A fitted model's guesses for known or invented materials (not simulated directly)

* Sb(01-15) [R-3m]/AlInP2(100) [P-4m2] [zincblende (110)] interface: ML-r²SCAN+rVV10 with HSE06 band edges (remark: this method failed a lab check) φBn 1.10 eV
* BaMg6Sn2 (space group P4/mmm, tetragonal): ML-DFT (r2SCAN) Drude plasma energy ħΩ_p 4.39 eV
* RbSc(CO3)2 (space group C2/c, monoclinic): ML-DFT (r2SCAN) hole mass 4.3 m_0
* amorphous Si52Al35Ca13 oxynitride with 36% N: ML-r²SCAN+rVV10 (remark: a learned potential made the glass) energy of formation from the elements -2.39 eV/atom
* amorphous SiO2/HfO2 with an oxide layer of 50% Ag and 50% W: ML-DFT (r2SCAN) (remark: a learned potential made the glass; this method failed a lab check; the HfO2 is largely crystalline) Vt shift -0.679 V
* SrTh3Tl6Te11 (space group Cmcm, orthorhombic): ML-DFT (r2SCAN) κL (avg., isotopically pure, 300 K, r2SCAN-BTE) 0.42 W/(m·K)
* amorphous SiO2/HfO2 with an oxide layer of 75% Y and 25% Ta: ML-DFT (r2SCAN) (remark: a learned potential made the glass; this method failed a lab check; the HfO2 is largely crystalline) Vt shift -0.284 V
* CrZn3P4 (space group P1): ML-r²SCAN+rVV10 E_form -0.24 eV/atom
* Zn0.3125Cd0.6875Se/Zn0.3125Mg0.6875Se on In0.25Al0.75As(001): ML-HSE06 with spin–orbit coupling (remark: this method failed a lab check) conduction-band offset (Zn0.3125Mg0.6875Se minus Zn0.3125Cd0.6875Se) 0.89 eV
* TaFe2Te3 (2L): ML-r²SCAN+rVV10 (remark: this method failed a lab check) ideal work of separation 0.340 J/m^2
* LaN(100) [Fm-3m]/MgSc2S4(110) [Fd-3m] stack: ML-r²SCAN+rVV10 (remark: this method failed a lab check) work of separation W_sep 0.82 J/m^2
* WS2 monolayer contacted by VS2: ML-r²SCAN+rVV10 Wad (unrelaxed) 0.32 J/m^2